Surrogate-model predictions

Pm-3m YbHg(100) on P63mc CdSe(11-20) | ML-predicted r²SCAN+rVV10 (remark: this method failed a lab check: work of separation) | ideal work of separation (W$_{sep}$): 1.85 J/m2
Zr(0001) in contact with TiAl-ended Ti$_{3}$AlC(111) | ML-predicted r²SCAN+rVV10 (remark: this method has passed no lab check, and failed one on pairs that react) | separation work: 3.82 J/m2
cubic YB$_{6}$(111) grown on cubic LaSn$_{3}$(111) | ML-predicted r²SCAN+rVV10 | ideal work of separation (W$_{sep}$): 1.15 J/m2
fcc Au(110) grown on bcc Mo(110) | ML-predicted r²SCAN+rVV10 | ideal work of separation (W$_{sep}$): 3.49 J/m2
hexagonal Re(0001) grown on A15 Nb$_{3}$Au(111) | ML-predicted r²SCAN+rVV10 | ideal work of separation (W$_{sep}$): 4.47 J/m2
L12 NbRh$_{3}$(111) grown on CsCl-type PrHg(111) | ML-predicted r²SCAN+rVV10 | ideal work of separation (W$_{sep}$): 3.18 J/m2
α-W(111) grown on anti-ThCr2Si2-type Gd$_{2}$BiO$_{2}$(103) | ML-predicted r²SCAN+rVV10 | ideal work of separation (W$_{sep}$): 2.62 J/m2
hexagonal PtSn(10-11) grown on chalcopyrite CuBS$_{2}$(103) | ML-predicted r²SCAN+rVV10 (remark: this method failed a lab check: work of separation) | ideal work of separation (W$_{sep}$): 1.27 J/m2
Pm-3m FeRh(100) on I41/amd Sn(100) | ML-predicted r²SCAN+rVV10 | ideal work of separation (W$_{sep}$): 2.96 J/m2
rhombohedral PdCoO$_{2}$(01-15) grown on rhombohedral Ca$_{2}$PI(0001) | ML-predicted r²SCAN+rVV10 (remark: this method failed a lab check: work of separation) | ideal work of separation (W$_{sep}$): 0.69 J/m2
tetragonal NbTe$_{4}$(100) grown on hexagonal CdS(11-20) | ML-predicted r²SCAN+rVV10 (remark: this method failed a lab check: work of separation) | ideal work of separation (W$_{sep}$): 0.43 J/m2
Fm-3m Ir(111) on P42/mnm IrO2(100) | ML-predicted r²SCAN+rVV10 | ideal work of separation (W$_{sep}$): 2.63 J/m2
I41md TaP(101) on P-3m1 SnSe2(0001) | ML-predicted r²SCAN+rVV10 (remark: this method failed a lab check: work of separation) | ideal work of separation (W$_{sep}$): 1.86 J/m2
P4/mmm PdHg(101) on Im-3m Nb(100) | ML-predicted r²SCAN+rVV10 | ideal work of separation (W$_{sep}$): 3.17 J/m2
hexagonal TaS$_{2}$(0001) grown on orthorhombic VB(010) | ML-predicted r²SCAN+rVV10 | ideal work of separation (W$_{sep}$): 2.96 J/m2
bcc Na(100) grown on cubic BaNbO$_{3}$(111) | ML-predicted r²SCAN+rVV10 | ideal work of separation (W$_{sep}$): 0.86 J/m2
cubic CdS(110) grown on M-LiTa$_{3}$O$_{8}$(110) | ML-predicted r²SCAN+rVV10 | ideal work of separation (W$_{sep}$): 0.34 J/m2
tetragonal NbP(101) grown on hexagonal Ni$_{3}$N(11-21) | ML-predicted r²SCAN+rVV10 | ideal work of separation (W$_{sep}$): 3.73 J/m2
hexagonal ZrB$_{2}$(0001) grown on GaSe(0001) (P6$_{3}$/mmc) | ML-predicted r²SCAN+rVV10 (remark: this method failed a lab check: work of separation) | ideal work of separation (W$_{sep}$): 1.69 J/m2
orthorhombic Co$_{2}$Si(001) grown on cubic Nb$_{3}$Pt(100) | ML-predicted r²SCAN+rVV10 | ideal work of separation (W$_{sep}$): 4.67 J/m2
cubic YH$_{2}$(110) grown on cubic MgAg(110) | ML-predicted r²SCAN+rVV10 | ideal work of separation (W$_{sep}$): 1.38 J/m2
monoclinic MoO$_{2}$(010) grown on hexagonal HfB$_{2}$(0001) | ML-predicted r²SCAN+rVV10 | ideal work of separation (W$_{sep}$): 4.33 J/m2
fluorite-type DyH$_{2}$(111) grown on tetragonal Sn(101) | ML-predicted r²SCAN+rVV10 | ideal work of separation (W$_{sep}$): 1.34 J/m2
B2 TiTc(110) grown on tetragonal Nd$_{2}$O$_{2}$Te(103) | ML-predicted r²SCAN+rVV10 (remark: this method failed a lab check: work of separation) | ideal work of separation (W$_{sep}$): 1.89 J/m2